Rough figures, taken from calculations and perturbed at random.

This section concerns the F interstitial at the interface between Ge and the Si(110) substrate (0.8×10¹⁴ per cm²), whose E(impurity at interface) − E(impurity in bulk Ge) in approximate r2SCAN meta-GGA is about 0.16 eV.
Entry for a $\mathrm{Be_{Ga}}$-$\mathrm{Zr_{Ga}}$ pair in beta-gallium sesquioxide (C2/m): approximate HSE06 hybrid DFT binding energy for neutral defects (positive = bound) = about 3.7 eV.
In this work, the transition level ε(+/0) measured down from the CBM for O on N's site next to a vacancy of B in BN (F-43m) at the approximate HSE06 hybrid DFT level is 5.42 eV.
For a Ga$_{0.625}$In$_{0.375}$P/Al$_{0.5}$In$_{0.5}$P heterostructure on GaP$_{0.75}$Sb$_{0.25}$(001), approximate HSE06 with spin–orbit coupling gives the E$_v$(In$_{0.375}$Ga$_{0.625}$P) - E$_v$(In$_{0.5}$Al$_{0.5}$P) as about 0.19 eV.
The value we adopt for the approximate HSE06 hybrid DFT metastable transition level ε(+/0) measured down from the CBM of a $\mathrm{Ga_{Al}}$-$\mathrm{H_{i}}$ pair in 2H-aluminium nitride is about 2.09 eV.
System: the B-for-Si substitution at plane 2, site 1 (4-fold coordinated by Si) in a-Ti$_{0.50}$Si$_{0.50}$-on-Si contact sample 23; functional: approximate r2SCAN (Ansatz, on VASP's structure, k points: 4); ΔE$_{seg}$ (bulk reference): about -0.7 eV.
In the approximate HSE06 hybrid DFT description of a $\mathrm{Ge_{Al}}$-$\mathrm{Hf_{Al}}$ pair in corundum (aluminum(III) oxide), the binding energy for neutral defects (positive = bound) is 2.82 eV.
